# Learned estimates of DFT results for known or invented materials (not calculations)

| Crystal | Theory | Remark | Result |
|---|---|---|---|
| MoCr on amorphous HfO2 | ML-r2SCAN meta-GGA | a learned potential made the glass | work of adhesion W_ad for rigid separation 2.82 J/m^2 |
| interface between ReO3 and SiGe(001) | ML-r²SCAN with HSE06 band edges | this method failed a lab check | n-type barrier height 0.76 eV |